Estimated by a model fitted to DFT

Formula	Theory	Remark	Separation work [J/m²]
P4/mmm CoPt(001)/Pnma lanthanum gallate (100) interface	ML-predicted r2SCAN+rVV10	this method failed a lab check: work of separation	1.99
Im$\bar{3}$m tungsten(100)/R32 trinickel diselenide (10$\bar{1}$1) interface	ML-predicted r2SCAN+rVV10	-	3.24